ML estimates for possibly hypothetical materials (not first-principles results).

[ML-r2SCAN] Sr2As3Te (P21): ΔEf = -1.1 eV per atom
[ML-r2SCAN] U2RhIn8 (P4/mmm): ΔEf = -0.4 eV per atom
[ML-r2SCAN] TiAu4Al (Cmmm): ΔEf = -0.4 eV per atom
[ML-r2SCAN] AgZnVO4 (P21): ΔEf = -1.8 eV per atom
[ML-r2SCAN] Hf6RhIr5 (C2/m): ΔEf = -1.0 eV per atom
[ML-r2SCAN] Cu8FeGa7O16 (P1): ΔEf = -1.3 eV per atom
[ML-r2SCAN] LaRh6Ga6 (P21/m): ΔEf = -0.8 eV per atom
[ML-r2SCAN] silver lanthanum double tungstate (P-1): ΔEf = -2.5 eV per atom
[ML-r2SCAN] Tm3CrCo6Si7 (P21/c): ΔEf = -0.7 eV per atom
[ML-r2SCAN] MnV2Cr3Sb2Pd2 (I4/mmm): ΔEf = -0.2 eV per atom
[ML-r²SCAN+rVV10] FrAgPuS3 (Cmcm): ΔEf = -1.4 eV per atom
[ML-r2SCAN] Dy2MgS4 (Fd-3m): ΔEf = -2.2 eV per atom
[ML-r²SCAN+rVV10] SiSeF8 (P-3): ΔEf = -2.6 eV per atom
[ML-r2SCAN] Mo10Ge3Sn3 (Fmm2): ΔEf = 0.0 eV per atom
[ML-r²SCAN+rVV10] Cd2BiTe3MoRh2 (R3m): ΔEf = -0.2 eV per atom
[ML-r²SCAN+U] Mg3MnCo2Bi3O14 (C2/c): ΔEf = -1.8 eV per atom
[ML-r2SCAN] ScFeH3 (Cmcm): ΔEf = -0.4 eV per atom
[ML-r²SCAN+rVV10] Ra6CuNi2O9 (P-1): ΔEf = -2.1 eV per atom
[ML-r²SCANh] LiAg7Ni16Al8O32 (I-42m): ΔEf = -1.7 eV per atom
[ML-r2SCAN] CuGeAsS (R3m): ΔEf = -0.2 eV per atom
[ML-r2SCAN] FeCo6Ni3 (P4/mmm): ΔEf = 0.0 eV per atom
[ML-r²SCAN+rVV10] ThCuGa3 (I4mm): ΔEf = -0.6 eV per atom
[ML-PBEsol] Fe2CoCu2Si12Rh (Immm): ΔEf = -0.3 eV per atom
[ML-r2SCAN] ZrSSn (P4/nmm): ΔEf = -1.1 eV per atom